Estimated by a model fitted to DFT

Within surrogate r2SCAN+rVV10, Ag₂GeS₃(100) covered by HfS₂(0001) is found to have a work of separation of 0.3 J/m².